Estimates from a network trained on simulations for known or invented materials (not first-principles results):

Calculations on Ag$_{4}$TeO$_{2}$ [C2/m] with ML-GW (G0W0 from r2SCAN) yield a predicted electronic band gap of 0.23 eV.